SnPt2Si2(114) surface [I4/mmm]
functional: ML-DFT-r2SCAN
work function: 4.7 eV

Ni5Al4Ge [R-3m], (0001) surface
functional: ML-DFT-r2SCAN
work function: 4.9 eV